Cu2PtGa in P21/m, (100) surface by ML-DFT (PBEsol) => specific surface energy 1.39 J/m2